Rough figures, taken from calculations and perturbed at random.

If you need the segregation energy at the most favorable site for sulfur in copper at 800 K, approximate r2SCAN gives about -1.3 eV.
For the conduction band offset (second layer relative to the first layer) of In0.5Al0.5P/In0.1875Ga0.8125As0.875P0.125 on In0.1875Al0.8125As(001), approximate HSE06 with spin–orbit coupling yields about -0.43 eV.
In the case of substitutional N on the C site next to substitutional Sc on the Si site (N_C–Sc_Si) in 4H-carborundum, the binding energy (Fermi level at the valence band maximum, energy released on pairing) from approximate HSE06 is about 1.00 eV.
Evaluating the metastable (4+/3+) transition level above the valence band for substitutional Lu on the Hf site next to substitutional S on the O site (Lu_Hf–S_O) in m-hafnium dioxide (remark: a level of Lu_Hf–S_O may be missing) with approximate HSE06 gives about 0.2 eV.
The entry for Te in place of As at the interface of Al0.5Ga0.5As on GaAs(001) (1.56×10¹⁴ per cm²) records the approximate HSE06 partitioning energy (bulk Al0.5Ga0.5As minus bulk GaAs) as -0.15 eV.
The band offset shift (GaAs − Ge) obtained with approximate HSE06 for an interstitial oxygen impurity at the film-substrate interface of GaAs on Ge(001) (1.55×10¹⁴ per cm²) (remark: a nearly equal site gives another shift) is 0.05 eV.
With exchange and correlation described by approximate r2SCAN, the lowest energy found at a separation of 4.5 Å relative to the nearest-neighbor pair (charge state 0) for C on Ga's site next to Cd on Ga's site in wurtzite GaN (P63mc) is about 0.75 eV.
Approximate r²SCAN+rVV10 with HSE06 band edges puts the conduction band offset (film relative to the substrate) for a film of silver thiophosphate (010) on rubidium azide (100) at -1.7 eV.
Within approximate r2SCAN, the upper limit on E_mig for 3D diffusion for Zn hopping between interstitial positions in tetragonal zirconium oxide (q=0) (remark: The r2SCAN search in the smaller supercell gave a path whose top lies 0.3 eV above this path's highest saddle in that same cell; With this defect the whole of the smaller supercell can distort from the tetragonal structure, and fall in r2SCAN by 1.5 eV; The lowest form's or the saddle's largest moves, in the smaller cell and then in HSE06, add up to over 0.8 Å, so HSE06's value is less sure) comes to about 1.6 eV.
Approximate r²SCAN (VASP, on a learned potential's structure, cutoff ev: 450, mesh ang: 32, semicore: True) | a Ru (10-13) grain boundary with co-segregated C (interstitial position 1) and O (interstitial position 2) | segregation energy normalised per defect | -1.0 eV
Entry for substitutional Si on the As site next to interstitial H (Si_As–H_i) in zincblende gallium monoarsenide (F-43m): approximate HSE06 binding energy (neutral pair from neutral constituents, energy released on pairing) = about 1.97 eV.
The approximate r2SCAN result for the (3+/2+) triple donor level above the valence band of substitutional C on the O site next to substitutional Y on the Zr site (C_O–Y_Zr) in monoclinic zirconium oxide (P21/c) is about 2.36 eV.
Going by approximate r2SCAN, the diffusion activation energy for Ag-vacancy-assisted migration of Ag-site Mo in fcc metallic silver should be 1.20 eV.
Approximate HSE06 (0/-) acceptor level above the valence band for substitutional O on the F site next to a missing F atom (O_F–V_F) in calcium difluoride (Fm-3m): about 8.14 eV.
Note on a Ge0.96875Si0.03125/Ge0.125Si0.875 heterostructure, pseudomorphic on Si(001): conduction band offset (second layer relative to the first layer) with approximate HSE06 with spin–orbit coupling is -0.24 eV.
In this work, the binding energy (neutral pair from neutral constituents, energy released on pairing) for substitutional Ca on the Y site next to a missing O atom (Ca_Y–V_O) in cubic yttrium(III) oxide (Ia-3) at the approximate HSE06 level is about 4.47 eV.
